# ML estimates (not simulated directly)

Formula & Symmetry & Theory & Absorptive part of the interband relative permittivity at 0.75 eV \\
\hline
Y$_{6}$AsP$_{3}$Se$_{2}$ & C2/m & ML-r²SCAN+rVV10 & 1.12 \\
Hf$_{2}$TiPtIn & P4/mmm & ML-r²SCAN & 37.0 \\
NbIr$_{6}$Au$_{5}$ & Cmmm & ML-r²SCAN & 87 \\
BaSr$_{2}$La$_{5}$Si$_{4}$B$_{8}$ & Pm & ML-r²SCAN & 18.2 \\
PdCuAuIn & P4mm & ML-r²SCAN & 26.9 \\
NbRh$_{2}$Zn & I4/mmm & ML-r²SCAN & 16.9 \\
Y$_{2}$Ni$_{3}$GaAg$_{4}$ & P$\bar{4}$m2 & ML-r²SCAN & 48.9 \\
LaMg2Si11Pd6 & P-1 & ML-r²SCAN & 34.3 \\
DyMn$_{2}$Si & I4/mmm & ML-r²SCAN & 29.9 \\
Ge$_{2}$AgSn & P4/mmm & ML-r²SCAN & 75 \\
Y$_{2}$RhBiGe & C2/m & ML-r²SCAN & 26.1 \\
TaPt3Al2 & P4/mmm & ML-r²SCAN & 36.8 \\
CaCu$_{2}$Bi$_{2}$ & P4/nmm & ML-r²SCAN & 20.1 \\
Hf2IrAu & P4/mmm & ML-r²SCAN & 49.4 \\
Rh$_{2}$PdGa$_{3}$ & P4/mmm & ML-r²SCAN & 32.3 \\
Al$_{2}$AuAg$_{3}$ & Cm & ML-r²SCAN & 41.5 \\
Sr3Ca3La2Al16 & P-6m2 & ML-r²SCAN & 44.3 \\
Ta$_{6}$Nb$_{4}$Ga$_{5}$O$_{5}$ & P6$_{3}$/mmc & ML-r²SCAN & 36.3 \\
Ti$_{4}$ZnGa$_{3}$ & Fmmm & ML-r²SCAN & 30.2 \\
Nb$_{12}$RuPd$_{3}$ & Pmmm & ML-r²SCAN & 93 \\
AuNi$_{5}$Si$_{2}$ & Immm & ML-r²SCAN & 52 \\
Hf$_{2}$TiAuIr$_{2}$Ga$_{3}$ & Amm2 & ML-r²SCAN & 21.3 \\
CaLa$_{2}$PdIn$_{3}$Si$_{2}$ & Amm2 & ML-r²SCAN & 21.0 \\
NbAuRuIr & I$\bar{4}$m2 & ML-r²SCAN & 46.5 \\
Ba$_{2}$PtAg$_{3}$Bi$_{4}$ & P$\bar{4}$m2 & ML-r²SCAN+rVV10 & 35.6 \\
Mg$_{2}$Ni$_{3}$Ga$_{4}$ & Fmmm & ML-r²SCAN & 61 \\
Pd$_{2}$PtAl$_{4}$ & R$\bar{3}$m & ML-r²SCAN & 32.3 \\
Sc$_{2}$CuGa$_{3}$ & P6$_{3}$/mmc & ML-r²SCAN & 41.6 \\
Co$_{4}$Pd$_{2}$GeSi & P$\bar{6}$m2 & ML-r²SCAN & 41.8 \\
CaCo$_{2}$In$_{9}$ & P6/mmm & ML-r²SCAN & 29.2 \\
Sc$_{2}$RuMg$_{3}$ & P6$_{3}$/mmc & ML-r²SCAN & 51.0 \\
Ag$_{6}$Au$_{2}$P & Immm & ML-r²SCAN & 58 \\